ML-r2SCAN + spin-orbit coupling gives thallium bismuth disulfide (TlBiS2) (P-3) a band gap Eg including spin-orbit coupling (r2SCAN) of 0.61 eV.